formula, space group, system, method, remark, result
titanium(IV) nitride, I-43d, nitrogen interstitial (N_{i}), ML-HSE, further charges may be stable, acceptor ionization energy (0/1-) 0.52 eV
zirconium(IV) carbonate, P-1, -, ML-r2SCAN+rVV10, -, predicted bandgap 3.86 eV